{"formula": "NaScHfO4", "sg": "Pnma", "xc": "ML-DFT (r2SCAN)", "electron polaron mass [m_e]": 2.24}
{"formula": "YCu2CrO4", "sg": "P-3m1", "xc": "ML-DFT (r2SCAN)", "electron polaron mass [m_e]": 1.57}
{"formula": "common salt", "sg": "P63mc", "xc": "ML-r2SCAN+rVV10 and r2SCAN", "electron polaron mass [m_e]": 0.77}
{"formula": "Gd4Bi2O9", "sg": "Pc", "xc": "ML-DFT (r2SCAN)", "electron polaron mass [m_e]": 2.57}
{"formula": "Sr4Ca3Cd4Sb4Te5", "sg": "Cm", "xc": "ML-r2SCAN+rVV10 and r2SCAN", "electron polaron mass [m_e]": 0.342}
{"formula": "AgAu(OH)2", "sg": "P-1", "xc": "ML-DFT (r2SCAN)", "electron polaron mass [m_e]": 0.92}
{"formula": "Ca2ZnPtSe5", "sg": "Cmc21", "xc": "ML-DFT (r2SCAN)", "electron polaron mass [m_e]": 0.52}
{"formula": "Cd4OS3", "sg": "P-43m", "xc": "ML-DFT (r2SCAN)", "electron polaron mass [m_e]": 0.144}